Estimated by a model fitted to DFT

| crystal | method | remark | work of separation [J/m²] |
|---|---|---|---|
| ZrN(100) [Fm-3m]/Mo3Si(100) [Pm-3n] stack | surrogate r2SCAN+rVV10 | - | 2.7 |
| Ag3Sn(100) [Pmmn]/Ta2Si(112) [I4/mcm] stack | surrogate r2SCAN+rVV10 | - | 2.5 |
| P4/nmm Ta2Se(001) on F-43m BN(110) | surrogate r2SCAN+rVV10 | this method failed a lab check: work of separation | 0.4 |
| La2BiO2(101) [I4/mmm]/ZrPtGe(100) [Pnma] stack | surrogate r2SCAN+rVV10 | - | 2.7 |
| P63/mmc Mg(0001) on Pnma SrCaSi(001) | surrogate r2SCAN+rVV10 | this method failed a lab check: work of separation | 1 |
| ZrO2(001) [P4_2/nmc]/XeIF7(001) [I4/m] stack | surrogate r2SCAN+rVV10 | - | 0.3 |
| Ta2Si(101) [I4/mcm]/Cu2ZnGeSe4(101) [I-42m] stack | surrogate r2SCAN+rVV10 | this method failed a lab check: work of separation | 2.4 |
| RbHoO2(0001) [R-3m]/MgAl2Se4(0001) [R-3m] stack | surrogate r2SCAN+rVV10 | - | 0.2 |